Surrogate-model predictions

- Ca (111)/LaB₆ (111) (calcium hexaboride structure): surrogate r²SCAN+rVV10 (remark: this method has passed no lab check, and failed one on pairs that react) W_sep 1.6 J m⁻²
- Fd3̄m ScNi₂ (110)/Immm Nb₃B₄ (001) stack: surrogate r²SCAN+rVV10 W_sep 5 J m⁻²
- R-3m SrUO4(01-12) on P42/mnm TiO2(110): surrogate r²SCAN+rVV10 W_sep 1.3 J m⁻²
- Im3̄m V (100)/Fm3̄m CdO (100) stack: surrogate r²SCAN+rVV10 (remark: this method failed a lab check: work of separation) W_sep 2.8 J m⁻²
- P6₃/mmc Ti (0001)/Cm ScAl₃N₄ (010) [wurtzite (11-20)] stack: surrogate r²SCAN+rVV10 (remark: this method failed a lab check: work of separation) W_sep 2.9 J m⁻²
- Pa3̄ PdAs₂ (110)/Pnnm FeSe₂ (010) stack: surrogate r²SCAN+rVV10 (remark: this method failed a lab check: work of separation) W_sep 1.3 J m⁻²
- Cmcm NiB (010)/Pm3̄m SrTiO₃ (100) stack: surrogate r²SCAN+rVV10 (remark: this method failed a lab check: work of separation) W_sep 1 J m⁻²
- I4/mcm CuAl₂ (110)/P6₃/mmc Ho (101̄1) stack: surrogate r²SCAN+rVV10 W_sep 2.8 J m⁻²
- Pm3̄m ThRh₃ (111)/Cmce Ga (001) stack: surrogate r²SCAN+rVV10 W_sep 3.3 J m⁻²
- Pm-3m Ca3BiN(100) on Fm-3m SrTe(100): surrogate r²SCAN+rVV10 W_sep 0.9 J m⁻²
- Im3̄m Na (111)/R3̄m B₆P (0001) stack: surrogate r²SCAN+rVV10 (remark: this method failed a lab check: work of separation) W_sep 1.5 J m⁻²
- Pmmn Cu₃Ge (001)/Fd3̄m LaRh₂ (100) stack: surrogate r²SCAN+rVV10 W_sep 2.9 J m⁻²
- Fm-3m Au(110) on P63/mmc C(0001): surrogate r²SCAN+rVV10 W_sep 0.5 J m⁻²
- P6₃/mmc Nb₂AlC (0001)/Fd3̄m YRh₂ (111) stack: surrogate r²SCAN+rVV10 W_sep 4 J m⁻²
- Pm3̄m LuPd (110)/I4/mcm Ni₂B (101) stack: surrogate r²SCAN+rVV10 W_sep 4 J m⁻²
- P3̄1m Ta₂N (0001)/Pm3̄m NdHg (111) stack: surrogate r²SCAN+rVV10 W_sep 3.3 J m⁻²
- I4₁/amd Mo₂N (001)/I4/mcm Zr₂Si (001) stack: surrogate r²SCAN+rVV10 W_sep 4.1 J m⁻²
- Sb (0001)/N-terminated Ta₂N (0001) (ε-Fe2N structure): surrogate r²SCAN+rVV10 (remark: this method has passed no lab check, and failed one on pairs that react) W_sep 0.4 J m⁻²
- P63/mmc CrSb(10-10) on P-3m1 SrZn2As2(10-11): surrogate r²SCAN+rVV10 (remark: this method failed a lab check: work of separation) W_sep 0.4 J m⁻²
- Pm3̄m HfRu (110)/R3̄m Bi (011̄5) stack: surrogate r²SCAN+rVV10 W_sep 2 J m⁻²
- Fm-3m Mg2Si(111) on P63/mmc SrIn2P2(0001): surrogate r²SCAN+rVV10 W_sep 1.1 J m⁻²
- Pnma IrSi (011)/P4/nbm BaAl₂Te₄ (100) stack: surrogate r²SCAN+rVV10 (remark: this method failed a lab check: work of separation) W_sep 0.5 J m⁻²
- Al (111)/NbC (110) (rock salt structure): surrogate r²SCAN+rVV10 (remark: this method has passed no lab check, and failed one on pairs that react) W_sep 3.4 J m⁻²
- I4/mmm PbF₄ (001)/Pnnm FeAs₂ (101) stack: surrogate r²SCAN+rVV10 W_sep 2.8 J m⁻²
- Al (111)/V-terminated V₂AlC (0001) (211 MAX structure): surrogate r²SCAN+rVV10 (remark: this method has passed no lab check, and failed one on pairs that react) W_sep 4.4 J m⁻²
- P4/mmm FePd (001)/P3̄m1 ZrSe₂ (0001) stack: surrogate r²SCAN+rVV10 (remark: this method failed a lab check: work of separation) W_sep 1.7 J m⁻²
- Fm-3m Fe3Al(100) on Pnma LaAsTe(001): surrogate r²SCAN+rVV10 (remark: this method failed a lab check: work of separation) W_sep 1.8 J m⁻²
- P6₃/mmc Os (0001)/P4₂/n Ag₄SiO₄ (110) stack: surrogate r²SCAN+rVV10 (remark: this method failed a lab check: work of separation) W_sep 2.3 J m⁻²
- I4/mcm Pt₃Ge (101)/F4̄3m ZnS (110) stack: surrogate r²SCAN+rVV10 (remark: this method failed a lab check: work of separation) W_sep 1.1 J m⁻²
- P6/mmm HfB₂ (0001)/Pm3̄m ScPt₃ (111) stack: surrogate r²SCAN+rVV10 W_sep 5.1 J m⁻²
- P4₂/mnm IrO₂ (110)/R3̄ Mo₃Te₄ (101̄1) stack: surrogate r²SCAN+rVV10 W_sep 1.1 J m⁻²
- P63/mmc Nb4AlC3(0001) on P6/mmm LaZn5(0001): surrogate r²SCAN+rVV10 W_sep 4 J m⁻²